ML-r²SCAN on a learned potential's paths predicts that Cu vacancy diffusion in ordered Sc2CuGa0.5Al0.5 (space group #166) (path: the easiest) has a migration barrier E_m of 1.21 eV.

ML-r²SCAN+rVV10 with HSE06 band edges predicts that P-3m1 SrMg2Sb2(0001) on Cmme Pb2OClF(010) has a VBO (film − the substrate) of 3.12 eV.